Output of a DFT surrogate for possibly hypothetical materials:

[ML-r2SCAN+rVV10] K5TlS4 (space group Pbca), temperature: 300: mean lattice thermal conductivity with one isotope of each element at 300 K by the Boltzmann equation in r2SCAN = 0.56 W/(m K)